"Ag0.97P0.03","ML-estimated Poisson's ratio","0.35"
Just to confirm, the room-temperature ML-estimated highest optical phonon frequency of BeGe0.85Si0.15P2 is 597 cm-1.